Neural-network predictions for possibly hypothetical materials (not simulated directly):

ML-r2SCAN meta-GGA gives Zn4BeO5 (Cmc21) (at 300 K) a lattice thermal conductivity without isotope scattering of 18.9 W/(m K).

ML-r²SCAN+U+rVV10 gives TiBr3 (P63/mcm) (at 300 K) a lattice thermal conductivity without isotope scattering of 3.3 W/(m K).

ML-r²SCAN+U predicts that Al4P2O9 (Imma) (at 300 K) has a lattice thermal conductivity without isotope scattering of 19.2 W/(m K).

ML-r²SCAN+rVV10 gives ordered In0.5Ga0.5Se (P3m1) an average LTC at 300 K excluding isotope scattering, from r2SCAN Boltzmann transport calculations of 9.0 W/(m K).

ML-r2SCAN meta-GGA gives CdAl4Sb4Se (R3m) (at 300 K) a lattice thermal conductivity without isotope scattering of 12.7 W/(m K).

ML-r²SCAN+rVV10 gives PoTeF2 (P-1) an average LTC at 300 K excluding isotope scattering, from r2SCAN Boltzmann transport calculations of 1.50 W/(m K).

ML-r2SCAN meta-GGA gives pyrochlore cadmium pyrotantalate (at 300 K) a lattice thermal conductivity without isotope scattering of 1.95 W/(m K).

ML-r²SCAN+rVV10 predicts that Ba9Hg2Te9 (R-3m) (at 300 K) has a lattice thermal conductivity without isotope scattering of 1.52 W/(m K).